Machine-learning estimates, not calculations

Calculations on an extra, interstitial hydrogen atom beside tungsten replacing a gallium atom in wurtzite GaN with surrogate HSE06 yield an association energy for W_Ga(0) + H_i(+1) → W_Ga–H_i(+1) of 1.3 eV.

With surrogate HSE06, we obtain for the V_Al-Li_i complex in wurtzite AlN a charge-conserving binding energy for v_Al(-3) + Li_i(+1) → v_Al–Li_i(-2) of 3.89 eV.

With ML-HSE06, we obtain for Na on Hf's site next to W on Hf's site in HfZrO4 [Pc] (an ordered alloy) a binding energy with the Fermi level at the host's own trapped hole's level of -0.02 eV.

Calculations on F on N's site next to a vacancy of B in c-BN with estimated HSE06 yield a pair binding energy at total charge 0 of 5.17 eV.

With ML-HSE06, we obtain for the nearest-neighbour pair of O occupying one Zn site and the Zn_i defect in wurtzite ZnO an energy released by the reaction O_Zn(0) + Zn_i(+2) → O_Zn–Zn_i(+2) of 1.9 eV.

With ML-estimated HSE06, we obtain for a complex of Bi substituting for C and Ti on the C site in diamond a E_B (neutral) of 1.29 eV.

Calculations on the P_Si-Y_Si pair in β-Si3N4 with estimated HSE06 yield a binding energy when E_F lies at mid-gap of 0.97 eV.

Calculations on the Be_i defect immediately neighbouring an extra C atom between lattice sites in silicon with ML-estimated HSE06 yield a binding energy of the complex formed via Be_i(0) + C_i(0) → Be_i–C_i(0) of 2.11 eV.

With ML-predicted HSE06, we obtain for a vacant Hf site paired with N substituting for O at nearest-neighbour distance in monoclinic HfO2 a fixed-charge binding energy for N_O(+3) + v_Hf(0) → N_O–v_Hf(+3) of 5.97 eV.

Calculations on the C_Se-Lu_Zn complex in zinc-blende ZnSe with ML-estimated HSE06 yield a binding energy (attraction positive) for C_Se(-2) + Lu_Zn(+1) → C_Se–Lu_Zn(-1) of 1.18 eV.

Calculations on the nearest-neighbour pair of Mn at a site normally held by Ge and the Al_Ge substitutional defect in quartz-type GeO2 with estimated HSE06 yield a binding energy (positive if they attract) (between neutral defects) of 1.8 eV.

With ML-HSE06, we obtain for a C_i interstitial beside Si substituting for O in quartz (SiO2) [P3221] a binding energy evaluated at the valence band's top of 0.24 eV.

Calculations on yttrium at an indium site beside a lithium atom occupying a gallium site in InGaZnO4 [P2/m] (an ordered alloy) with ML-HSE06 yield a pair binding energy for a Fermi level at the conduction band's bottom of 0.07 eV.

With estimated HSE06, we obtain for a nearest-neighbor pair of Sb at a Si site and a Li atom occupying a Ge site in SiGe, ordered as zinc blende (the real alloy is random) an association energy for Li_Ge(-1) + Sb_Si(+1) → Li_Ge–Sb_Si(0) of 1.15 eV.

With ML-predicted HSE06, we obtain for the Mg_Zr-W_Zr complex in monoclinic ZrO2 a pair binding energy for a Fermi level at the host's own trapped hole's level of -0.22 eV.

Calculations on a complex of Ca substituting for In and Ca on the In site in bixbyite In2O3 with ML-estimated HSE06 yield a binding energy evaluated at mid-gap of -0.35 eV.

With surrogate HSE06, we obtain for a complex of Sn in place of one Mo atom and Ti at a Mo site in bulk 2H-MoS2 a binding energy (positive if they attract) (between neutral defects) of 0.09 eV.

Calculations on a nearest-neighbor pair of substitutional phosphorus on the gallium sublattice and oxygen in place of one arsenic atom in zinc-blende GaAs with ML-estimated HSE06 yield a neutral complex dissociation energy of 1.55 eV.

With ML-predicted HSE06, we obtain for one Mg atom in place of a host Y atom immediately neighbouring substitutional Ti on the Y site in cubic Y2O3 [Ia-3] a pair binding energy (Mg_Y(-1) + Ti_Y(-1) → Mg_Y–Ti_Y(-2)) of -0.1 eV.

Calculations on substitutional I on the O site paired with Fe on the Al sublattice at nearest-neighbour distance in α-Al2O3 [R-3c] with ML-HSE06 yield a binding energy (Fermi level at the conduction band's bottom) of 1.13 eV.

Calculations on B on Si's site next to interstitial vanadium (V, which isn't a vacancy) in 4H-SiC [P63mc] with estimated HSE06 yield an E_b (positive = bound) for E_F at the VBM of 2.78 eV.

With ML-predicted HSE06, we obtain for the first-neighbour pair formed by Zn at a site normally held by La and C on the La sublattice in hexagonal La2O3 [P-3m1] a binding energy (positive if they attract) (between neutral defects) of 4.65 eV.

With surrogate HSE06, we obtain for an interstitial C atom in the first coordination shell of I at a site normally held by O in α-SnO [P4/nmm] a binding energy of the pair in charge state +3 of -0.43 eV.

Calculations on a manganese interstitial beside cadmium on the strontium site in tetragonal SrTiO3 [I4/mcm] with ML-estimated HSE06 yield a binding energy (positive if they attract) (between neutral defects) of 0.37 eV.

With estimated HSE06, we obtain for Al on the Ga sublattice and Se at a site normally held by P on neighbouring sites in zinc-blende GaP a binding energy (positive if they attract) (between neutral defects) of 0.02 eV.

With ML-estimated HSE06, we obtain for Fe substituting for Ga adjacent to the Al_Ga substitutional defect in β-Ga2O3 a binding energy with the Fermi level at mid-gap of 0 eV.

Calculations on the Se_S-F_i complex in bulk 2H-WS2 with ML-predicted HSE06 yield a binding energy of the -1 complex of -0.06 eV.